| formula | symmetry | method | predicted energy band gap [eV] |
|---|---|---|---|
| Sr2TeO5 | Pmn21 | ML-GW (G₀W₀@r2SCAN) | 5.00 |
| MnNiTe8Ir6Os3 | P31m, trigonal | ML-HSE06 hybrid DFT | 0.00 |
| Sr3Li4CaGa4N8 | P-1 | ML-HSE06 hybrid DFT | 3.28 |
| La19Ga5Si3I9Br4 | P-3m1 | ML-HSE06 hybrid DFT | 0.00 |
| Al4InRe2Sb5As2 | P2_1, monoclinic | ML-HSE06 hybrid DFT | 1.03 |
| Fr2In2Sn2Se3S4 | Cc, monoclinic | ML-GW (G₀W₀@r2SCAN) | 3.20 |
| thallium pyrovanadate (Tl4V2O7) | P2_13, cubic | ML-HSE06 hybrid DFT | 3.71 |
| C17H18N2OS | P-1, triclinic | ML-HSE06 hybrid DFT | 3.64 |